Rough figures, taken from calculations and perturbed at random

Formula, Space group, Case, Functional, Result
wurtzite gallium mononitride, -, Hᵢ–Hᵢ pair, approximate DFT-HSE06, E_bind for Hᵢ⁺ + Hᵢ⁺ → (Hᵢ–Hᵢ)²⁺ (positive if bound) -0.37 eV
diamond cubic elemental silicon, Fd3̄m, C_Si–B_Si pair, approximate DFT-HSE06, E_bind for neutral defects (positive if bound) -0.82 eV